At the ML-r²SCAN with HSE06 band edges level, the AlN (000-1)/ErSb interface (remark: this method failed a lab check; 4f levels left out) shows a barrier height Φ_Bn of 2.34 eV.
According to ML-r²SCAN+rVV10 with HSE06 band edges, Li on Sn's site in Ca5Sn2As6 [Pbam] (remark: further charges may be stable) has a (0/1-) thermodynamic transition level above the valence band edge of 0.02 eV.